Estimated by a model fitted to DFT

Calculations on Re on Ge's site next to Sn on Si's site in zinc-blende SiGe (F-43m) (an ordered alloy) with ML-predicted HSE yield an association energy for neutral pair from neutral constituents (positive means attraction) of 0.39 eV. With ML-estimated HSE, we obtain for a defect pair of antisite C on the Si sublattice and Na at an interstitial site in 4H-silicon carbide (remark: shallow levels aren't counted) a (+1/-1) charge transition level above the VBM of 2.97 eV. Calculations on a defect pair of a Li substitutional on Ga and Co at an interstitial site in GaN (gallium nitride) with surrogate HSE (remark: shallow levels aren't counted) yield a (0/-1) charge transition level above the VBM of 2.57 eV. Calculations on a defect pair of a Sn substitutional on La and H at an interstitial site in A-lanthanum oxide with ML-predicted HSE (remark: shallow levels aren't counted) yield a (0/-2) charge transition level below the CBM of 1.39 eV. Calculations on a defect pair of a Sc substitutional on Sn and a Ta substitutional on Sn in rutile tin dioxide (P4_2/mnm, No. 136) with estimated HSE yield an association energy for Sc_Sn^{-1} + Ta_Sn^{+1} -> (Sc_Sn–Ta_Sn)^{0} (positive means attraction) of 0.74 eV. Calculations on F on O's site next to Y on In's site in bixbyite In2O3 (Ia-3) with surrogate HSE yield an association energy for neutral pair from neutral constituents (positive means attraction) of 0.1 eV. Calculations on a defect pair of a Ge substitutional and a vacancy in cubic diamond (carbon) with surrogate HSE (remark: shallow levels aren't counted) yield a (0/-1) charge transition level above the VBM of 1.85 eV. With ML-estimated HSE, we obtain for a defect pair of a Nb substitutional on Al and a Te substitutional on O in corundum (alumina) (remark: shallow levels aren't counted) a (+5/+4) charge transition level above the VBM of 0.15 eV. Calculations on Mg migration by the interstitial mechanism in AlN (P63mc) (wurtzite, charge 0) with estimated HSE yield a migration barrier of 1.4 eV. Calculations on a defect pair of an Al substitutional on Zr and Fe at an interstitial site in monoclinic zirconia (P2_1/c, No. 14) with ML-HSE (remark: shallow levels aren't counted) yield a (+3/+2) charge transition level above the VBM of 0.36 eV. Calculations on Be on Zr's site next to La on Zr's site in HfZrO4 (Pc) (an ordered alloy) with estimated HSE yield an association energy for Fermi level at the conduction band minimum (positive means attraction) of 0.22 eV. Calculations on a defect pair of a Be substitutional on Zr and Fe at an interstitial site in zircon-type ZrSiO4 with estimated HSE yield an association energy for Be_Zr^{-2} + Fe_i^{0} -> (Be_Zr–Fe_i)^{-2} (positive means attraction) of 0.76 eV.